Properties predicted by machine learning for possibly hypothetical materials

Hf4Se5S in C2/m by ML-r²SCAN => λ_dip (reflectance) 390 nm
MgTi8O6 in P2/m by ML-r²SCAN => Young modulus 287 GPa
CsNd2TaO6 in C2/m by ML-r²SCAN => Fröhlich α (holes) 6
La4Zn17B6Pd10Au3 in Pmma by ML-r²SCAN => absorptive part ε_2 of the interband dielectric function averaged from 800 to 2500 nm 47